1. NaSb3O4Cl2 [Amm2], (304) surface: ML-DFT (r2SCAN) ionization potential 5.90 eV
2. Br12NY7(02-21) surface [R-3, No. 148]: ML-RPBE adsorption energy of Cl by RPBE -2.17 eV
3. Ni [Fm-3m, No. 225], dilute solid solution of zirconium: ML-DFT (r2SCAN) heat of solution from its element -0.62 eV
4. BiF4Na [I4_1/a, No. 88], Bi/Na site exchange, charge: 0: ML-DFT (r2SCAN) energy to exchange two nearby atoms 1.13 eV
5. AlP0.625Sb0.375/Al0.3125Ga0.6875As, (001) orientation, at the in-plane lattice constant of GaAs: ML-HSE06 + SOC (remark: this method failed a lab check) hole barrier from the first layer into the second 0.13 eV
6. LaNbO4(010) surface [Cmc2_1, No. 36]: ML-RPBE adsorption energy of HCOO by RPBE 0.39 eV
7. KNbO7P2 [P2_1/c, No. 14]: ML-r2SCAN+U hole mass 9.1 m_e
8. Co2FeO15Te6 [P-1, No. 2]: ML-DD-r2SCANH with spin-orbit coupling predicted band gap 3.02 eV
9. Mg4MnO27Sn7Zn7 [Cc, No. 9]: ML-DFT (r2SCAN) energy of formation -1.97 eV per atom
10. CrInO4(130) surface [Cmcm, No. 63]: ML-r2SCAN+U+rVV10 ionization potential 6.33 eV
11. Cr2AlC(0001) on InP(110), coincidence cell 4: ML-r2SCAN+rVV10 with HSE06 band edges (remark: this method failed a lab check) electron barrier 0.18 eV
12. Ba3In2O6 [I4/mmm, No. 139], Mg_In: ML-r2SCAN with HSE06 band edges (remark: further charges may be stable) transition level above valence band (0/-1) 0.61 eV
13. Bi4Ca6FeZr [P-1, No. 2], Co_Bi, in the growth limit that most favours this defect: ML-r2SCAN with HSE06 band edges (remark: further charges may be stable) formation energy with Fermi level in mid gap 2.14 eV
14. CaCN2 [R-3m], O on N's site: ML-r2SCAN with HSE06 band edges (remark: further charges may be stable) transition level above valence band (+1/0) 3.04 eV
15. AlBrSe4Sr3 [Pnma, No. 62]: ML-r2SCAN+rVV10 bulk modulus 39.7 GPa
16. β-Ga2O3/β-Al1.5Ga0.5O3, (001) orientation, at the in-plane lattice constant of β-Al2O3: an ML model of a dielectric-dependent hybrid + SOC (remark: this method failed a lab check) hole barrier from the first layer into the second 0.32 eV
17. CoSi4Sn24Zn7 [P1, No. 1]: ML-r2SCAN, quasi-harmonic to first order mean linear thermal expansion at 300 K by r2SCAN 9.9 10⁻⁶/K
18. Ba2FeLuO5 [Imma, No. 74]: ML-r2SCAN+U mean electron mass 10.6 electron masses
19. Zr in Mo at 600 K: ML-DFT (r2SCAN) free energy of segregation to grain boundaries -0.62 eV
20. AsO6V2(101) surface [P2_12_12_1, No. 19]: ML-DFT (r2SCAN) ionization potential 5.45 eV
21. Al10In5Ga12 [P-3m1]: ML-DFT (r2SCAN) energy of formation 0.09 eV per atom
22. AlO6Sc3 [Pnma, No. 62], neutral V_O, oxygen-rich environment: ML-DFT (r2SCAN) defect formation energy 6.74 eV
23. ScIr/GaP(110) Schottky junction: ML-DFT (r2SCAN) interface energy 0.48 J/m²
24. largely disordered AlPt/a-Al2O3 interface: ML-DFT (r2SCAN) (remark: a learned potential made the glass; this method failed a lab check) effective work function 4.23 eV
25. Sr3Si2O7 [P-1]: ML-r2SCAN+rVV10 bulk modulus 80 GPa
26. HgGeSe [Cmme], (111) surface: ML-r2SCAN+rVV10 work function 4.39 eV
27. C10H18O4S2 [P2_1/c, No. 14]: ML-r2SCAN+rVV10 mean electron mass 4.2 electron masses
28. amorphous S83Y17 oxide: ML-DFT (r2SCAN) (remark: a learned potential made the glass) predicted gap with tail states 4.32 eV
29. Ba5BiF21Mo4O8 [P1, No. 1]: ML-DFT (r2SCAN) energy of formation -3.18 eV per atom
30. Mg3O16Zn9 [P4_2/mbc, No. 135]: ML-DFT (r2SCAN) static permittivity 10.0
31. Al8C7Zr [R-3m, No. 166]: ML-DFT (r2SCAN) mean linear thermal expansion at 300 K 5.8 ppm/K
32. Be7O6S [R3]: ML-DFT (r2SCAN) hole mass 1.99 m_e